Estimates from a network trained on simulations

Calculations on CuPb/a-Al2O3 with ML-r2SCAN meta-GGA (remark: a learned potential made the glass; this method failed a lab check) yield an EWF of 4.13 eV.